Approximate values: calculated results with some random noise added.

Entry for the arsenic impurity occupying germanium site 3 in plane 2, surrounded by 1 Ge and 3 Si, at an amorphous Ti0.33(Si,Ge)0.67 contact on Si0.5Ge0.5 (sample 3): approximate r²SCAN (VASP, unrelaxed, k points: 4) electron Schottky barrier shift ΔφBn = -0.6 eV.
We report the approximate r2SCAN meta-GGA energy with respect to the main interfacial site when replacing germanium in the first atomic layer of Si0.25Ge0.75 for S in place of Ge or Si at the interface of Ge on Si0.25Ge0.75(001) (1.59×10¹⁴ per cm²) (remark: the alloy is an ordered stand-in) as 0.12 eV.
Property: metastable double donor level (2+/+) above Ev; system: the Al-N pair (Al_Hf–N_O) in monoclinic HfO2; approximate r2SCAN meta-GGA value: about 1.5 eV.
For Bi migration by the vacancy mechanism in Ge (Fd-3m, diamond-cubic, on Ge's site, paired with a vacancy of Ge, charge -2, unpaired electrons: 1) (remark: At the lowest form or the saddle a carrier is only weakly bound, and spreads over much of the supercell; The program warned of excitonic_instability at the lowest form or on the highest hop, so an electronic state may not be the lowest), the approximate r2SCAN meta-GGA highest solute-jump saddle-point energy Esp is about 0.1 eV.
Turning to Zn substituting for Si at the interface between GaP and the Si(001) substrate (0.84×10¹⁴ cm⁻²), the approximate r2SCAN meta-GGA solute segregation energy ΔE_seg referenced to a bulk-like site in Si amounts to about -1.26 eV.
Checked the approximate HSE06 hybrid DFT pair binding energy (> 0 is attractive) for neutral defects for Sn on In's site next to a vacancy of Ga in InGaZnO4 (P2/m, an ordered alloy) (remark: the host may rearrange around v_Ga(0); v_Ga can rearrange into a lower defect) and got about 1.0 eV.
Our approximate r²SCAN+rVV10 with HSE06 band edges estimate of the conduction-band edge of PtSTe above that of MoTeS for a PtSTe/MoTeS heterobilayer is 0.93 eV.
The approximate HSE06 hybrid DFT functional places the pair binding energy (> 0 is attractive) for neutral defects for the Sc-Sc pair (Sc_Hf–Sc_Hf) in orthorhombic HfO2 (hafnium oxide) (Pca21, #29) at 1.28 eV.
